Machine-learning estimates, not calculations

* 4H-SiC, Sc–Cl defect pair (Sc<sub>C</sub>–Cl<sub>C</sub>): surrogate HSE06 hybrid DFT binding energy of the complex ((Cl<sub>C</sub>–Sc<sub>C</sub>)<sup>+2</sup> from Cl<sub>C</sub><sup>+3</sup> + Sc<sub>C</sub><sup>-1</sup>, positive means attraction) 1.64 eV
* Si, Al-vacancy complex (V<sub>Si</sub>–Al<sub>Si</sub>): surrogate HSE06 hybrid DFT binding energy of the complex ((Al<sub>Si</sub>–V<sub>Si</sub>)<sup>-2</sup> from Al<sub>Si</sub><sup>-1</sup> + V<sub>Si</sub><sup>-1</sup>, positive means attraction) 0.83 eV
* ZnO, Ni–C defect pair (Ni<sub>i</sub>–C<sub>Zn</sub>): ML-HSE06 hybrid DFT binding energy of the complex (neutral pair from neutral constituents, positive means attraction) 1.68 eV
* C (space group #227), C–O defect pair (C<sub>i</sub>–O<sub>C</sub>): ML-estimated HSE06 hybrid DFT (remark: shallow levels aren't counted) trap level E<sub>t</sub> − E<sub>v</sub> (-1/-2) 5.13 eV
* quartz (SiO<sub>2</sub>) (space group #154), Fe–C defect pair (Fe<sub>i</sub>–C<sub>Si</sub>): ML-estimated HSE06 hybrid DFT binding energy of the complex (E<sub>F</sub> = E<sub>v</sub> + E<sub>g</sub>/2, positive means attraction) 0.81 eV
* bromellite (BeO), vacancy–Br defect pair (V<sub>O</sub>–Br<sub>O</sub>): ML-HSE06 hybrid DFT binding energy of the complex ((Br<sub>O</sub>–V<sub>O</sub>)<sup>+3</sup> from Br<sub>O</sub><sup>+1</sup> + V<sub>O</sub><sup>+2</sup>, positive means attraction) -0.65 eV
* Si<sub>2</sub>N<sub>2</sub>O (space group #36), Te–B defect pair (Te<sub>O</sub>–B<sub>Si</sub>): ML-estimated HSE06 hybrid DFT binding energy of the complex ((B<sub>Si</sub>–Te<sub>O</sub>)<sup>+1</sup> from B<sub>Si</sub><sup>0</sup> + Te<sub>O</sub><sup>+1</sup>, positive means attraction) 3.06 eV
* rutile TiO2 (space group P42/mnm), P on O's site next to interstitial H: ML-predicted HSE06 hybrid DFT (remark: shallow levels aren't counted) trap level E<sub>t</sub> − E<sub>v</sub> (+8/+6) 1.28 eV